Learned estimates of DFT results for real and hypothetical materials (not first-principles results)

Calculations on Pd$_3$Ir$_3$Hf$_8$S$_{22}$ (P2/m, #10) with ML-r2SCAN+rVV10 yield a fraction of incident sunlight absorbed by an opaque specimen of 68.2 %.